These notes report only estimates from a machine-learned model of what the named methods would give, not calculations or measurements. Some random noise has been added.

As for tungsten at an interstitial site where Sb meets Si (100) (remark: an idealized interface), the dopant segregation energy with ML-r²SCAN comes out at -0.6 eV.
The short answer is that the ML-r²SCAN solute segregation energy (energy with the dopant at its preferred interface site less that with it in the semiconductor) for the sulfur interstitial placed at the NiB-on-Si (110) interface (remark: an idealized interface) is -3.23 eV.
The segregation energy (energy change on moving the dopant from inside the semiconductor to its most stable interface site) that ML-r²SCAN assigns to an interface between MoAl5 and Ge (111) containing substitutional silicon on the Ge site (remark: an idealized interface) is 0.6 eV.
Using ML-r²SCAN, we find that the interfacial segregation energy (energy at the preferred interface site, taking the semiconductor interior as zero) for the Hf3Ge2/Si (100) heterointerface hosting a single tin atom replacing Si (remark: an idealized interface) is about -0.5 eV.
Checked the ML-r²SCAN bulk-to-interface segregation energy for one carbon atom in place of a host Si atom at the junction of Ba and SiGe (110) (remark: an idealized interface) and got -0.60 eV.
